Estimated by a model fitted to DFT

crystal & space group & case & functional & result \\
\hline
rutile GeO₂ & - & complex formed by an interstitial H atom and an interstitial N atom (Hᵢ–Nᵢ) & estimated HSE & E_bind (positive if bound) for (Hᵢ-Nᵢ)•• formed from Hᵢ• + Nᵢ• 0.32 eV \\
monoclinic ZrO₂ & - & complex formed by B incorporated on the Zr sublattice and an interstitial Li atom (B_Zr–Liᵢ) & ML-HSE & E_bind (positive if bound) for (B_Zr-Liᵢ)× formed from B_Zr′ + Liᵢ• 1.39 eV \\
monoclinic ordered Hf₀.₅Zr₀.₅O₂ & Pc & complex formed by Sr incorporated on the Hf sublattice and interstitial O (Sr_Hf–Oᵢ), ordered arrangement of the alloy atoms & estimated HSE & E_bind (positive if bound) for (Sr_Hf-Oᵢ)′′′′ formed from Sr_Hf′′ + Oᵢ′′ 0.18 eV \\
ZnO & - & complex formed by Ti incorporated on the Zn sublattice and an interstitial Be atom (Ti_Zn–Beᵢ) & surrogate HSE & E_bind (positive if bound) for Fermi energy at mid-gap -1.76 eV \\
monoclinic HfO2 & P21/c & Ba on Hf's site next to interstitial Ni & ML-estimated HSE & E_bind (positive if bound) for (Ba_Hf-Niᵢ)× formed from Ba_Hf′′ + Niᵢ•• 1.47 eV \\
zinc-blende GaP & F-43m & Zn on Ga's site next to interstitial K & surrogate HSE & E_bind (positive if bound) for Fermi energy at the conduction band edge 0.5 eV \\
bixbyite In₂O₃ & - & complex formed by C incorporated on the In sublattice and an O-on-In antisite defect (C_In–O_In) & surrogate HSE & E_bind (positive if bound) for Fermi level at the host's own trapped hole's level 0.89 eV \\
diamond (C) & - & complex formed by a Pd substitutional and an interstitial K atom (Pd_C–Kᵢ) & ML-estimated HSE & E_bind (positive if bound) for (Pd_C-Kᵢ)′ formed from Pd_C′′ + Kᵢ• 3.41 eV \\
h-BN & P63/mmc & F on N's site next to Ti on B's site & ML-HSE & E_bind (positive if bound) for (F_N-Ti_B)× formed from F_N× + Ti_B× 2.27 eV \\
GaN & - & complex formed by Nb incorporated on the Ga sublattice and an interstitial Be atom (Nb_Ga–Beᵢ) & surrogate HSE & E_bind (positive if bound) for Fermi energy at the conduction band edge 0.81 eV \\
2H-WS₂ & P6₃/mmc & complex formed by O incorporated on the S sublattice and an interstitial vanadium atom & estimated HSE & E_bind (positive if bound) for (O_S-vanadiumᵢ)• formed from O_S× + vanadiumᵢ• 0.16 eV \\
α-Al₂O₃ & R-3c & complex formed by Ba incorporated on the Al sublattice and Hf incorporated on the Al sublattice (Ba_Al–Hf_Al) & ML-estimated HSE & E_bind (positive if bound) for (Ba_Al-Hf_Al)• formed from Ba_Al× + Hf_Al• 0.58 eV \\
Si & - & complex formed by a Te substitutional and an interstitial Fe atom (Te_Si–Feᵢ) & ML-estimated HSE & E_bind (positive if bound) for (Te_Si-Feᵢ)× formed from Te_Si× + Feᵢ× 0.43 eV \\
tetragonal HfSiO₄ & I4₁/amd & complex formed by Na incorporated on the Hf sublattice and W incorporated on the Hf sublattice (Na_Hf–W_Hf) & surrogate HSE & E_bind (positive if bound) for (Na_Hf-W_Hf)′′′ formed from Na_Hf′′′ + W_Hf× 0.11 eV \\
wurtzite BeO & P63mc & vacancy of O next to interstitial Fe & ML-HSE & E_bind (positive if bound) for (v_O-Feᵢ)••• formed from v_O•• + Feᵢ• -0.36 eV \\
beta-Ga₂O₃ & C2/m & complex formed by W incorporated on the Ga sublattice and interstitial O (W_Ga–Oᵢ) & ML-HSE & E_bind (positive if bound) for (W_Ga-Oᵢ)• formed from W_Ga• + Oᵢ× 1.45 eV \\
4H-SiC & P6₃mc & complex formed by vanadium incorporated on the C sublattice and a missing Si atom & surrogate HSE & E_bind (positive if bound) for Fermi energy at the conduction band edge 4.1 eV \\
zinc-blende GaAs & F-43m & C on Ga's site next to P on As's site & estimated HSE & E_bind (positive if bound) for (C_Ga-P_As)′ formed from C_Ga′ + P_As× 0.45 eV \\
romarchite (SnO) & - & complex formed by an interstitial C atom and an interstitial Co atom (Cᵢ–Coᵢ) & ML-estimated HSE & E_bind (positive if bound) for Fermi energy at mid-gap 0.3 eV \\
sinoite (Si₂N₂O) & - & complex formed by Mg incorporated on the Si sublattice and an interstitial H atom (Mg_Si–Hᵢ) & ML-estimated HSE & E_bind (positive if bound) for neutral pair from neutral constituents 5.03 eV \\
2H-WSe₂ & P6₃/mmc & complex formed by As incorporated on the W sublattice and O incorporated on the Se sublattice (As_W–O_Se) & ML-predicted HSE & E_bind (positive if bound) for neutral pair from neutral constituents 0.05 eV \\
Cu2O & Pn-3m & Be on Cu's site next to interstitial Cu & estimated HSE & E_bind (positive if bound) for neutral pair from neutral constituents 1.61 eV \\
AlN & - & complex formed by Fe incorporated on the Al sublattice and S incorporated on the N sublattice (Fe_Al–S_N) & surrogate HSE & E_bind (positive if bound) for Fermi energy at mid-gap 0.6 eV \\
InGaZnO4 & P2/m & S on O's site next to W on In's site, an ordered alloy & ML-HSE & E_bind (positive if bound) for (S_O-W_In)•• formed from S_O× + W_In•• 0.03 eV \\